Machine-learning estimates, not calculations

Compound; Space group; Case; Functional; Result
α-Al2O3; R-3c; interstitial Cu next to interstitial F; estimated HSE06; pair binding energy (Cu_i^3+ + F_i^0 -> (Cu_i-F_i)^3+, positive = bound) 0.31 eV
elemental silicon-I; -; Fe–C complex (Fe_i–C_i); ML-predicted HSE06; pair binding energy (C_i^0 + Fe_i^0 -> (C_i-Fe_i)^0, positive = bound) 1.5 eV
bixbyite diindium trioxide; Ia-3; Li–N complex (Li_i–N_O); estimated HSE06; pair binding energy (neutral pair from neutral constituents, positive = bound) 1.19 eV
cubic yttrium sesquioxide; Ia-3; Zn–C complex (ZnY–CO); ML-predicted HSE06; pair binding energy (C_O^2+ + Zn_Y^- -> (C_O-Zn_Y)^+, positive = bound) 2.64 eV
ferroelectric orthorhombic hafnium(IV) oxide; -; Na–N complex (Na_i–N_O); ML-predicted HSE06; pair binding energy (Fermi level at the host's own trapped hole's level, positive = bound) -0.7 eV
wurtzite beryllium monoxide; P63mc; Zn–S complex (ZnBe–SO); ML-predicted HSE06; pair binding energy (S_O^+ + Zn_Be^+ -> (S_O-Zn_Be)^2+, positive = bound) 0.7 eV
rutile tin(IV) oxide; P42/mnm; Li–Ge complex (Li_i–Ge_Sn); ML-estimated HSE06; pair binding energy (neutral pair from neutral constituents, positive = bound) 0.18 eV
hexagonal boron nitride; -; Se–Sc complex (SeN–ScB); ML-HSE06; pair binding energy (neutral pair from neutral constituents, positive = bound) 1.71 eV
zinc-blende GaAs; F-43m; In on Ga's site next to Si on As's site; ML-predicted HSE06; pair binding energy (EF at the VBM, positive = bound) -0.04 eV
MgO; Fm-3m; Al on Mg's site next to interstitial Li; estimated HSE06; pair binding energy (Al_Mg^+ + Li_i^+ -> (Al_Mg-Li_i)^2+, positive = bound) -0.37 eV
indium gallium zinc oxide; P2/m; Zn–N complex (ZnIn–NO), ordered mixed crystal; surrogate HSE06; pair binding energy (N_O^4+ + Zn_In^0 -> (N_O-Zn_In)^4+, positive = bound) 2.44 eV
zinc-blende gallium monophosphide; -; vacancy–Se complex (VP–SeP); ML-predicted HSE06; pair binding energy (Se_P^+ + V_P^- -> (Se_P-V_P)^0, positive = bound) 0.61 eV
rhombohedral lanthanum aluminium oxide; -; Ta–Na complex (TaLa–NaAl); estimated HSE06; pair binding energy (Na_Al^2- + Ta_La^2+ -> (Na_Al-Ta_La)^0, positive = bound) 1.14 eV
wurtzite aluminium nitride; P63mc; W–Be complex (WAl–BeAl); ML-estimated HSE06; pair binding energy (Be_Al^- + W_Al^3+ -> (Be_Al-W_Al)^2+, positive = bound) 1.63 eV
4H-carborundum; -; Te–N complex (TeC–NC); ML-estimated HSE06; pair binding energy (N_C^+ + Te_C^0 + e⁻ -> (N_C-Te_C)^0, positive = bound) 0.52 eV
zinc-blende SiGe; -; W–Sn complex (WSi–SnSi), ordered mixed crystal; ML-predicted HSE06; pair binding energy (Sn_Si^0 + W_Si^+ -> (Sn_Si-W_Si)^+, positive = bound) 0.04 eV